Estimates, from a fitted model

Columns: ML-estimated enthalpy of formation [eV/atom]; ML-estimated coefficient of thermal expansion [10⁻⁶/K]
In<sub>2</sub>CeTe<sub>5</sub> is -0.8, 15.8
LaTb is -0.05, 9.3
AsRuNi is -0.28, 11.5
Rb<sub>3</sub>SbBr<sub>6</sub> is -1.4, 37.3
LiTlTe is -0.64, 28.4
Pd<sub>2</sub>Lu is -0.9, 12.3
CoScSi<sub>3</sub> is -0.62, 10.5
Co<sub>2</sub>ZrRb<sub>6</sub>Cl<sub>14</sub> is -2.0, 29.0
ErH3 is -0.62, 13.2
SiRu<sub>2</sub> is -0.38, 9.3
TlC3O3 is -0.73, 23.4
ZnZr<sub>3</sub>Ca<sub>2</sub>Sb<sub>6</sub> is -0.8, 13.2
In<sub>3</sub>Ta<sub>5</sub> is -0.05, 8.1
AgH is 0.19, 25.3
F<sub>6</sub>K<sub>2</sub>Mg is -2.8, 27.6
Co2.75Mo10.25 is 0.01, 7.9